crystal, symmetry, theory, result
iron tetraphosphide (FeP₄), "Pnnm, no. 58", ML-r²SCAN, average linear thermal expansivity at T = 300 K 6.1 ×10⁻⁶ K⁻¹
Ti₂SnN, "R3m, no. 160", "ML-r²SCAN, quasi-harmonic to first order", average linear CTE at 300 K (r2SCAN) 9.2 ×10⁻⁶ K⁻¹
FrCaNb3RuO12, P21/c, "ML-r²SCAN, quasi-harmonic to first order", average linear CTE at 300 K (r2SCAN) 8.5 ×10⁻⁶ K⁻¹
Y3Mn2SbO8, P21/c, "ML-r²SCAN, quasi-harmonic to first order", average linear CTE at 300 K (r2SCAN) 8.5 ×10⁻⁶ K⁻¹
Nd₂₈C₂O₄₁, "P-3, no. 147", "ML-r²SCAN, quasi-harmonic to first order", average linear CTE at 300 K (r2SCAN) 8.3 ×10⁻⁶ K⁻¹
Ca₂ZnC₆, "P-3m1, no. 164", "ML-r²SCAN, quasi-harmonic to first order", average linear CTE at 300 K (r2SCAN) 13.3 ×10⁻⁶ K⁻¹
Y₂RuGa₃, "P6₃/mmc, no. 194", "ML-r²SCAN, quasi-harmonic to first order", average linear CTE at 300 K (r2SCAN) 11.8 ×10⁻⁶ K⁻¹
ZrHfN, Pmmn, "ML-r²SCAN, quasi-harmonic to first order", average linear CTE at 300 K (r2SCAN) 6.1 ×10⁻⁶ K⁻¹
MgZrPd₂Au, "F222, no. 22", ML-r²SCAN, average linear thermal expansivity at T = 300 K 12.9 ×10⁻⁶ K⁻¹
CdMoTe₂, "C2/m, no. 12", "ML-r²SCAN+rVV10, quasi-harmonic to first order", average linear CTE at 300 K (r2SCAN) 16.1 ×10⁻⁶ K⁻¹
vanadium phosphide (VP), "Cmcm, no. 63", "ML-r²SCAN, quasi-harmonic to first order", average linear CTE at 300 K (r2SCAN) 8.7 ×10⁻⁶ K⁻¹
LaY₁₀Cu₂Ge₂C₄₀, "R-3m, no. 166", "ML-r²SCAN, quasi-harmonic to first order", average linear CTE at 300 K (r2SCAN) 7.5 ×10⁻⁶ K⁻¹
SrHgO₂, "R-3m, no. 166", "ML-r²SCAN, quasi-harmonic to first order", average linear CTE at 300 K (r2SCAN) 8.0 ×10⁻⁶ K⁻¹
titanium carbide (TiC), "I4₁md, no. 109", "ML-r²SCAN, quasi-harmonic to first order", average linear CTE at 300 K (r2SCAN) 5.8 ×10⁻⁶ K⁻¹
In₂Te₂O, "R-3m, no. 166", ML-r²SCAN+rVV10, average linear thermal expansivity at T = 300 K 12.7 ×10⁻⁶ K⁻¹
cadmium selenide (CdSe), "F-43m, no. 216", ML-r²SCAN+rVV10, average linear thermal expansivity at T = 300 K 3.4 ×10⁻⁶ K⁻¹
TcPd2Cu15, P-6m2, "ML-r²SCAN, quasi-harmonic to first order", average linear CTE at 300 K (r2SCAN) 14.3 ×10⁻⁶ K⁻¹
RaNb₅AlO₉, "Cmcm, no. 63", ML-r²SCAN, average linear thermal expansivity at T = 300 K 6.0 ×10⁻⁶ K⁻¹
Ba₂ScSbO₆, "P2₁/c, no. 14", "ML-r²SCAN, quasi-harmonic to first order", average linear CTE at 300 K (r2SCAN) 8.5 ×10⁻⁶ K⁻¹
La₆In₅Sn, "P2/m, no. 10", ML-r²SCAN, average linear thermal expansivity at T = 300 K 13.7 ×10⁻⁶ K⁻¹
Y3Cu3Sn2Sb3Rh6, Cm, "ML-r²SCAN, quasi-harmonic to first order", average linear CTE at 300 K (r2SCAN) 11.4 ×10⁻⁶ K⁻¹
Sc₄Cu₇Si₆, "Im-3m, no. 229", ML-r²SCAN, average linear thermal expansivity at T = 300 K 12.4 ×10⁻⁶ K⁻¹
YAl2Fe3Co3Pd5, P4mm, "ML-r²SCAN, quasi-harmonic to first order", average linear CTE at 300 K (r2SCAN) 11.9 ×10⁻⁶ K⁻¹
Cr2Mo4O3, P42/mmc, ML-r²SCAN, average linear thermal expansivity at T = 300 K 6.5 ×10⁻⁶ K⁻¹
Cd₃Si₇I₂O₁₇, "P31m, no. 157", ML-r²SCAN, average linear thermal expansivity at T = 300 K 3.8 ×10⁻⁶ K⁻¹
P₄H₁₈Os₅Au₆, "Cc, no. 9", "ML-r²SCAN, quasi-harmonic to first order", average linear CTE at 300 K (r2SCAN) 12.0 ×10⁻⁶ K⁻¹
Ra₂₄Zr₃RuO₃₁S, "P4mm, no. 99", "ML-r²SCAN, quasi-harmonic to first order", average linear CTE at 300 K (r2SCAN) 11.9 ×10⁻⁶ K⁻¹
Nb₆Fe₁₆Cr₇Si, "Fm-3m, no. 225", "ML-r²SCAN, quasi-harmonic to first order", average linear CTE at 300 K (r2SCAN) 8.5 ×10⁻⁶ K⁻¹
InScSb2, I-42d, ML-r²SCAN+rVV10, average linear thermal expansivity at T = 300 K 3.7 ×10⁻⁶ K⁻¹
schafarzikite-type zinc antimonite, -, ML-r²SCAN, average linear thermal expansivity at T = 300 K 9.8 ×10⁻⁶ K⁻¹
Y3AlB32C3N32, P4/mmm, ML-r²SCAN, average linear thermal expansivity at T = 300 K 2.4 ×10⁻⁶ K⁻¹
Pd₄CuGaAs, "P4/mmm, no. 123", "ML-r²SCAN, quasi-harmonic to first order", average linear CTE at 300 K (r2SCAN) 14.5 ×10⁻⁶ K⁻¹